Learned estimates of DFT results for materials that may not exist (not simulated directly):

Oxygen interstitial migration in InTaO (R-3m) (path: the easiest) was studied in ML-r2SCAN on a learned potential's paths, where its migration barrier equals 1.16 eV.
Lanthanum interstitial migration in CaLaB5O10 (P21/c) (ion charge: 2, path: the easiest) was studied in ML-r2SCAN on a learned potential's paths, where its migration barrier equals 2.33 eV.